Rough figures, taken from calculations and perturbed at random

Compound & Case & Theory & (+/0) donor level above the valence band [eV] \\
\hline
m-HfO$_{2}$ & Lu$_{Hf}$-Ti$_{Hf}$ & approximate DFT-HSE06 & -0.13 \\